Co3O7Nb (R3m, no. 160) by ML-r²SCAN+U -> shear sound velocity 3.7 km s⁻¹
TiWP2 (P-6m2) by ML-r2SCAN -> shear sound velocity 3.9 km s⁻¹
Ni5MnSc2ZrS3 (P1, no. 1) by ML-r2SCAN -> shear sound velocity 3.1 km s⁻¹
Er2MgGe2 (P4/mbm) by ML-r2SCAN -> shear sound velocity 2.9 km s⁻¹